Surrogate-model predictions for real and hypothetical materials (not calculations).

BaB2Se4 (Cc), F on Se's site, in the growth that favours it most by ML-r²SCAN+rVV10 with HSE06 band edges (remark: further charges may be stable) → formation energy with Fermi level in mid gap 1.5 eV
GaTaO4 (#60), Si-on-Ga substitution (Si_Ga) by an ML model of the study of a defect (r²SCAN, against HSE06's band edges) (remark: further charges may be stable) → defect's formation energy in mid-gap, under the growth that favours it -0.4 eV